Estimated by a model fitted to DFT

crystal, symmetry, case, functional, remark, result
monoclinic HfZrO4, Pc, "(Lu_Zr–C_Zr) defect complex, alloy with ordered site occupancy", ML-estimated HSE06 hybrid DFT, shallow levels aren't counted, (1-/3-) CTL below the CBM 1.09 eV
m-HfO2, -, (Li_i–Be_Hf) defect complex, estimated HSE06 hybrid DFT, shallow levels aren't counted, (2+/1+) CTL below the CBM 5.29 eV
monoclinic InGaZnO4, P2/m, "(Be_In–Ag_In) defect complex, alloy with ordered site occupancy", estimated HSE06 hybrid DFT, shallow levels aren't counted, donor ionization energy (1+/0) 2.55 eV
anatase TiO2, I41/amd, Si on Ti's site next to interstitial F, surrogate HSE06 hybrid DFT, shallow levels aren't counted, (0/1-) CTL below the CBM 2.45 eV
zinc-blende SiC, -, (v_Si–Cl_C) defect complex, surrogate HSE06 hybrid DFT, shallow levels aren't counted, (0/1-) CTL below the CBM 0 eV
hexagonal La2O3, P-3m1, (Hf_La–C_La) defect complex, estimated HSE06 hybrid DFT, shallow levels aren't counted, (4+/3+) CTL below the CBM 4.9 eV
rutile SnO2, P4_2/mnm, (N_i–P_Sn) defect complex, estimated HSE06 hybrid DFT, shallow levels aren't counted, donor ionization energy (1+/0) 0.87 eV
MgO, -, (Zn_Mg–I_O) defect complex, surrogate HSE06 hybrid DFT, shallow levels aren't counted, (3+/2+) CTL below the CBM 6.28 eV
m-ZrO2, -, (Si_Zr–Ni_Zr) defect complex, ML-HSE06 hybrid DFT, shallow levels aren't counted, (1-/2-) CTL below the CBM 3.49 eV
alpha-Al2O3, -, (C_Al–Be_Al) defect complex, estimated HSE06 hybrid DFT, shallow levels aren't counted, (3+/2+) CTL below the CBM 8.07 eV
GaN, -, (H_i–Ga_i) defect complex, estimated HSE06 hybrid DFT, shallow levels aren't counted, (4+/2+) CTL below the CBM 2.29 eV
diamond cubic Si, Fd-3m, interstitial Co next to interstitial Co, ML-HSE06 hybrid DFT, shallow levels aren't counted, donor ionization energy (1+/0) 0.37 eV
Cu2O, Pn-3m, interstitial F next to interstitial Fe, surrogate HSE06 hybrid DFT, shallow levels aren't counted, donor ionization energy (1+/0) 1 eV
α-quartz GeO2, P3_121, (Ni_i–N_i) defect complex, estimated HSE06 hybrid DFT, shallow levels aren't counted, donor ionization energy (1+/0) 2.28 eV
AlN, -, (Ge_Al–Fe_Al) defect complex, ML-predicted HSE06 hybrid DFT, shallow levels aren't counted, (0/2-) CTL below the CBM 0.49 eV
InP, -, (Nb_In–Be_In) defect complex, estimated HSE06 hybrid DFT, shallow levels aren't counted, (0/1-) CTL below the CBM 0.06 eV